Provenance: each value below was estimated by a machine-learned model emulating the named method, and none was calculated or measured. Some random noise has been added.

According to estimated HSE06, the binding energy (cost of moving the two defects far apart, all species neutral) for one Mo atom in an interstitial position next to the Hf interstitial in SiC (P63mc) equals about 2.7 eV.
Entry for Sn(100) deposited over 7.3 atoms of Cl per square nanometre on rock salt-type TaC(001) (remark: this method has passed no lab check, and failed one on pairs that react): estimated r2SCAN+rVV10 interfacial work of separation (both surfaces relaxed, impurity retained by the one that binds it more strongly) = 0.5 J/m².
Evaluating the complex binding energy (sum of the two neutral formation energies minus that of the neutral pair) for B at a site normally held by Ga adjacent to interstitial Mn in crystalline InGaZnO4, with Ga and Zn ordered in rows with estimated HSE06 gives 2.0 eV.
Entry for Mn substituting for Si as a nearest neighbour of a single Br atom replacing Ge in SiGe, ordered as zinc blende (the real alloy is random): estimated HSE06 association energy (energy released on pairing, with all species neutral) = about 2.3 eV.
The table lists the estimated r2SCAN solute segregation energy (energy with the dopant at its preferred interface site less that with it in the semiconductor) for Be substituting for Ge at the NbNi3/Ge(111) interface (remark: an idealized interface) as -0.92 eV.
For the total neutral-cluster binding energy for the In2Al2V complex in germanium, the estimated HSE06 value is 3.1 eV.
This section concerns F on the O sublattice and Na at an interstitial site side by side in Cu2O (Pn-3m), whose pair binding energy (neutral charge states, negative if unbound) in estimated HSE06 is 1.7 eV.
Note that the estimated r2SCAN separation energy per unit area (after relaxation, impurity kept on the side that minimizes the energy) for a layer of Ag(111) on a substrate of Mo-ended Mo3Si(001) (A15 structure) with H at a coverage of 0.45 ML sandwiched between them (remark: not checked against measurements) is about 1.7 J/m2.
The relaxed work of separation that estimated r2SCAN+rVV10 assigns to the Os(0001)/β-YF3-type YF3(001) interface after the addition of N impurities at 8.0e14 cm⁻² (remark: this method failed a lab check: a work of adhesion's change between two substrates) is 0.43 J/m2.
Estimated r2SCAN+rVV10 | a film of Ba(110) on β-NaFeO2-type MgSiN2(100) with N at a dose of 9.4e14 cm^-2 at the interface (remark: this method failed its lab check) | interfacial work of separation (both surfaces relaxed, impurity retained by the one that binds it more strongly) | 0.9 J/m2
For a system consisting of substitutional Sb on the Si site at the interface between Nb3Rh and SiGe(110) (remark: an idealized interface), the estimated r2SCAN segregation energy (best interface site versus semiconductor bulk, negative values favour pile-up) is about -1.59 eV.
The predicted separation energy per unit area (after relaxation, impurity kept on the side that minimizes the energy) for Au(001) on GeO2(100) (rutile structure) with 7.9e14 atoms/cm² of Al trapped beneath the film (remark: this method failed a lab check: a work of adhesion's change between two substrates), using estimated r2SCAN+rVV10, is 2.2 J/m2.
